Task: estimate the ML-r²SCAN+rVV10 with HSE06 band edges result for Cu2O(110) (Pn-3m) grown on GaAs(110) (F-43m).
Answer: valence band offset ΔEv (positive if lower in the substrate) -0.40 eV

Task: estimate the ML-r²SCAN+rVV10 result for YInO3(11-20) (P63cm) deposited on GaN(110) (F-43m) (remark: this method failed a lab check).
Answer: ideal work of separation 1.75 J/m2

Q: What does ML-r²SCAN+rVV10 give for neutral V_{Ge} in Li2ZnGeS4 in I-4 (Ge-rich conditions)?
A: The ΔEf is 4.09 eV.

Task: estimate the ML-r2SCAN result for TlYSiO4 in Pca21.
Answer: bulk modulus B0 79 GPa

Q: What does ML-r²SCAN+U and HSE06 give for Na3Fe(CO3)(SbO4) in P21/m?
A: The static relative permittivity is 9.0.

Q: What does an ML model of the study of a defect (r²SCAN+rVV10, against HSE06's band edges) give for V_{O} in Ba4Pt2HfTiO12 in R-3m (remark: further charges may be stable)?
A: The defect formation energy for a midgap Fermi level, minimized over the allowed atomic chemical potentials is 1.95 eV.

Q: What does ML-r²SCAN+rVV10 give for NbAs(103) (I41md) deposited on LiB3O5(100) (Pna21) (remark: this method failed a lab check)?
A: The ideal work of separation is 0.43 J/m2.

Task: estimate the ML-r²SCAN+rVV10 result for CuAu(101)/TaN-terminated TaN(0001) (ε-TaN type) (remark: this method failed a lab check).
Answer: ideal work of separation 1.84 J/m2

Task: estimate the ML-HSE06 result for a (-111)-oriented GdCuMo2O8 surface in P-1 (from the bulk band edges).
Answer: E_vac − E_VBM 6.70 eV

Q: What does ML-r2SCAN give for a (013)-oriented LaAuAl surface in Pnma?
A: The surface formation energy is 1.06 J/m2.

Task: estimate the ML-r2SCAN result for Mg6La16Ga7 in Fm-3m.
Answer: bulk resistivity at room temperature 274 micro-ohm cm

Task: estimate the ML-r²SCAN with HSE06's shift result for non-crystalline Si0.9La0.1O1.37N0.386 (remark: a learned potential made the glass; this method failed a lab check).
Answer: estimated band gap energy by the Tauc method 5.53 eV

Q: What does ML-r2SCAN give for KP3O8 in P-3?
A: The me* is 0.60 m0.

Task: estimate the ML-r2SCAN result for Ga4Zr3O12 in P-1.
Answer: static relative permittivity 21.5

Task: estimate the ML-r2SCAN result for V4CrNiN3 in Cmm2.
Answer: bulk resistivity at room temperature 57 micro-ohm cm

Task: estimate the ML-r2SCAN result for non-crystalline Al0.79Ta0.21O1.33N0.253 (remark: a learned potential made the glass).
Answer: estimated band gap including tail states 3.15 eV

Q: What does ML-r2SCAN give for SrAuZn in C2/m?
A: The plasma energy is 4.43 eV.

Q: What does ML-r²SCAN+rVV10 with HSE06 band edges give for Ta(110) (Im-3m)/MoS2(0001) (R3m) (remark: this method failed a lab check)?
A: The n-type Schottky barrier is 0.66 eV.

Task: estimate the ML-r2SCAN result for non-crystalline 50.6SiO2-17.6Y2O3-24.7SrO-7.1BaO (mol%) (remark: a learned potential made the glass).
Answer: low-frequency dielectric constant 10.9

Task: estimate the ML-HSE06 result for CrSi31O64 in C2.
Answer: estimated band gap 3.99 eV

Task: estimate the ML-r²SCAN+rVV10 result for bilayer Ca2CuO2Br2 (remark: this method failed a lab check).
Answer: W_sep 0.274 J/m2

Q: What does ML-r²SCAN+rVV10 give for CsNa2TaTe4 in I-42m?
A: The formation energy from the elements is -0.84 eV/atom.

Q: What does ML-r²SCAN+rVV10 give for amorphous Si93Ni7 oxide (remark: a learned potential made the glass)?
A: The density is 2.31 g/cm3.

Q: What does ML-r²SCAN+rVV10 give for amorphous Zr60Ti32Lu8 oxide (remark: a learned potential made the glass)?
A: The energy of formation ΔEf is -3.58 eV/atom.

Task: estimate the ML-r²SCAN with hybrid band edges result for Si with a Zn0.6Si0.4O1.4 overlayer (remark: a learned potential made the glass; this method failed a lab check).
Answer: conduction band discontinuity (barrier for electrons) 0.51 eV

Q: What does ML-r²SCAN+U+rVV10 give for a (031)-oriented Bi2Mg7O10 surface in P21?
A: The surface formation energy is 0.95 J/m2.

Q: What does ML-r2SCAN give for a neutral O vacancy in TiV2Se2O2 in P4/n (O-rich)?
A: The ΔEf is 5.62 eV.

Task: estimate the ML model of a dielectric-dependent hybrid with spin–orbit coupling result for the interface of KTaO3 with LaScO3 grown on Na0.5Ag0.5TaO3(001) (remark: this method failed a lab check).
Answer: valence band offset ΔEv (positive if lower in the second layer) -0.29 eV

Task: estimate the ML-r2SCAN result for a stack with a mixed oxide of sodium (75%) and indium (25%) between amorphous SiO2 and amorphous HfO2 (remark: a learned potential made the glass; this method failed a lab check; the HfO2 is largely crystalline).
Answer: ΔVth -1.331 V

Q: What does ML-r²SCAN+rVV10 give for Pb(111)/calcium hexaboride-type YB6(111) (remark: this method failed a lab check)?
A: The ideal work of separation is 0.78 J/m2.

Task: estimate the ML-r2SCAN result for a (001)-oriented GdAu2Ag2 surface in I4/mmm.
Answer: vacuum work function 4.16 eV

Q: What does ML-r²SCAN, quasi-harmonic to first order give for LiBe2AlS4 in I-42m?
A: The average linear CTE at room temperature (r2SCAN) is 7.3 ppm/°C.